Estimates for ideal, clean interfaces

Ti(0001) on C-ended W2C(110) (ζ-Fe2N structure); ML-estimated r²SCAN+rVV10 (remark: this method has passed no lab check, and failed one on pairs that react); work of separation 5.37 J/m²
cubic PdCu3(100) on a monoclinic TaSb2(10-1) substrate; ML-estimated r²SCAN+rVV10; work of separation 2.03 J/m²
cubic SrPd2(111) on a tetragonal MnIr(112) substrate; ML-estimated r²SCAN+rVV10; work of separation 2.64 J/m²
orthorhombic Cu2SnTe3(010) on a cubic Si(110) substrate; ML-estimated r²SCAN+rVV10 (remark: this method failed a lab check: work of separation); work of separation 1.29 J/m²
monoclinic TlAsS2(001) on a tetragonal ZnSnAs2(100) substrate; ML-estimated r²SCAN+rVV10; work of separation 0.55 J/m²
tetragonal In(110) on a TiSi2(021) [Cmcm] substrate; ML-estimated r²SCAN+rVV10; work of separation 1.37 J/m²
cubic ZrRh3(111) on a cubic ZrMo2(111) substrate; ML-estimated r²SCAN+rVV10; work of separation 5.35 J/m²
Fd-3m YRh2(110) on I41md TaAs(001); ML-estimated r²SCAN+rVV10; work of separation 4.47 J/m²
monoclinic NbAs2(001) on an orthorhombic K2Se3(110) substrate; ML-estimated r²SCAN+rVV10 (remark: this method failed a lab check: work of separation); work of separation 1.41 J/m²
Pm-3m TiRu(111) on P-3m1 Ag2BaS2(0001); ML-estimated r²SCAN+rVV10 (remark: this method failed a lab check: work of separation); work of separation 2.65 J/m²
cubic CsCl(100) on a rhombohedral B6P(10-11) substrate; ML-estimated r²SCAN+rVV10; work of separation 1.14 J/m²
Pm-3m YbPd(110) on P6/mmm ThIr5(11-21); ML-estimated r²SCAN+rVV10; work of separation 3.05 J/m²